A fitted model's guesses for known or invented materials (not first-principles results).

Q: What does ML-r²SCAN+U give for triclinic Mo2O5F2 (No. 1) (remark: without LO-TO splitting)?
A: The top zone-centre optical mode is 1040 cm⁻¹.

Task: estimate the ML-r2SCAN result for trigonal CsGaMo2O8 (No. 164) (remark: without LO-TO splitting).
Answer: top zone-centre optical mode 1004 cm⁻¹

Q: What does ML-r2SCAN give for monoclinic MnPd4Pt (No. 10) (remark: without LO-TO splitting)?
A: The top zone-centre optical mode is 228 cm⁻¹.

Q: What does ML-r2SCAN give for antifluorite Rh2P (remark: without LO-TO splitting)?
A: The top zone-centre optical mode is 328 cm⁻¹.

Task: estimate the ML-r²SCANh result for monoclinic BaYCuO3 (No. 12) (remark: without LO-TO splitting).
Answer: top zone-centre optical mode 662 cm⁻¹

Q: What does ML-r²SCAN+rVV10 give for NiS2F10 (C2/c) (remark: without LO-TO splitting)?
A: The top zone-centre optical mode is 861 cm⁻¹.

Q: What does ML-r2SCAN give for monoclinic PbSnV2O8 (No. 12) (remark: without LO-TO splitting)?
A: The top zone-centre optical mode is 956 cm⁻¹.

Q: What does ML-r²SCAN+rVV10 give for Ca6TeSe3O2 (C2/m) (remark: without LO-TO splitting)?
A: The top zone-centre optical mode is 395 cm⁻¹.

Q: What does ML-r²SCAN+rVV10 give for monoclinic Al2Ga3Sb2As3S6 (No. 4) (remark: without LO-TO splitting)?
A: The top zone-centre optical mode is 469 cm⁻¹.

Q: What does ML-r2SCAN give for Ag2InYO4 (P-3m1) (remark: without LO-TO splitting)?
A: The top zone-centre optical mode is 639 cm⁻¹.

Task: estimate the ML-HSE06 result for monoclinic Mn2Cr3O12 (No. 14) (remark: without LO-TO splitting).
Answer: top zone-centre optical mode 1062 cm⁻¹

Task: estimate the ML-r2SCAN result for orthorhombic URu6Ga6 (No. 71) (remark: without LO-TO splitting).
Answer: top zone-centre optical mode 270 cm⁻¹